# Neural-network predictions (not calculations)

Compound, Functional, Band-gap shift per unit pressure [meV/GPa]
MFM-300(V(IV)) (C16H6O10V2), ML-r²SCAN+rVV10, -17